Rough figures, taken from calculations and perturbed at random

approximate HSE06 run on baddeleyite-type HfO2, complex of an extra N atom between lattice sites and a single N interstitial at nearest-neighbour separation (remark: N_i–N_i(+6) may not be converged) finished: transition level above valence band (+6/+4) = -0.03 eV